ML-r²SCAN gives Be1 Cd1 S2 (No. 26) an ionic permittivity of 3.41.

ML-r²SCAN predicts that Mg2 Pd3 Ti1 (No. 65) has a states at Fermi level of 0.564 per eV per atom.

ML-r2SCAN+U+rVV10 gives Ca7 F6 Mn2 Ni3 (No. 71) a distance to the next valence band of its spin of 0.064 eV.

ML-r2SCAN + spin-orbit coupling gives Fe2 K1 Na2 O18 Te6 Y1 (No. 2) a valence spin splitting of 0.00 meV.

ML-r²SCAN gives La3 Zn1 (No. 123) an absorption of a small sphere in water (400 to 700 nm) of 16.6 μm²/μm³.

ML-r2SCAN+rVV10 and r2SCAN predicts that Ga1 H1 O2 (No. 121) has a hole polaron mass of 9.8 m_e.

ML-r²SCAN gives B1 Mo1 Nd3 O9 (No. 173) (calculated at 300 K) a lattice thermal conductivity (c) of 2.79 W/(m K).

ML-r²SCAN predicts that Ti4Cr3Ga5Ir6W2 (Fm-3m) has a states at Fermi level with spin-orbit coupling of 0.315 per eV per atom.

ML-r²SCAN predicts that Au3 Ni1 Sr2 (No. 25) has a cohesive energy with spin-orbit coupling of 3.71 eV/atom.

ML-r²SCAN predicts that Ni2CaSbN (P4/mmm) has an interband ε2 (0.75 eV) of 27.2.

ML-r²SCAN gives Mg2AgAu4In (R-3m) a reflectance (650 nm) of 76.9 %.

ML-r2SCAN+rVV10 gives Cd1 Cr1 O3 Sc1 (No. 14) a volume of 12.7 Å³/atom.

ML-r²SCAN predicts that ScZr2As3 (C2/m) has a transverse sound speed of 3.31 km/s.

ML-r2SCAN+rVV10 gives C2 Na1 Nd1 O6 (No. 26) a hole density of states mass of 5.5 m_e.

ML-r²SCAN gives F5 K1 N1 Na1 O1 (No. 129) a Debye temperature of 295 K.

ML-r²SCAN predicts that Bi6 In12 Ni1 Sn3 Th5 (No. 166) has a states at Fermi level of 0.426 per eV per atom.